Values estimated by a neural network for possibly hypothetical materials (not calculations).

Calculations on a S2Te(0001) slab [#164] with ML-r2SCAN+rVV10 yield an E_vac − E_VBM of 6.11 eV.
Calculations on Mg3In2Ga [P4/mmm] with ML-r2SCAN meta-GGA yield an elastic shear modulus of 18.3 GPa.
With ML-r2SCAN+rVV10, we obtain for a two-layer VTeSe slab (remark: this method failed a lab check) a work of adhesion of 0.361 J m⁻².
With ML-r2SCAN+U+rVV10 and PBEsol+U, we obtain for FeTe [#129] a static k value of 16.7.
Calculations on Si0.0625Ge0.9375/Si on Si0.75Ge0.25(001) with ML-HSE06+SOC (remark: this method failed a lab check) yield a valence band offset of Si0.0625Ge0.9375 with respect to Si of 0.86 eV.
With ML-r2SCAN meta-GGA, we obtain for MgOsSi3 [I4mm] an elastic shear modulus of 42.1 GPa.
With ML-r2SCAN with hybrid band edges, we obtain for 1L-MoSe2 with a Ba0.6P0.4O1.6 overlayer (remark: a learned potential made the glass; this method failed a lab check) a conduction band offset of Ba0.6P0.4O1.6 with respect to MoSe2 of 3.38 eV.
Calculations on HfRh [#187] with ML-r2SCAN meta-GGA yield a B0 of 181 GPa.
With ML-HSE06 hybrid DFT, we obtain for Ge28As10Se45Te17 glass (remark: a learned potential made the glass) a predicted Eg excluding tail states of 1.81 eV.
Calculations on orthorhombic AuSn4 (010) on top of cubic KH (110) with ML-r2SCAN+rVV10 with HSE06 band edges (remark: this method failed a lab check) yield an n-type SBH of 1.76 eV.
Calculations on gillespite-type BaCrO10Si4 with ML-r2SCAN+U (remark: without LO-TO splitting) yield a maximum zone-center phonon frequency (no LO-TO splitting) of 1258 1/cm.
With ML-r2SCAN meta-GGA, we obtain for a BaIrRh(1 1 -1) slab [#14] a surface energy γ of 0.95 J m⁻².